Machine-learning estimates, not calculations

Ta_i diffusion in SiC in F-43m, #216 (3C, q = 0) was studied in ML-r²SCAN, where its migration barrier equals 1.62 eV.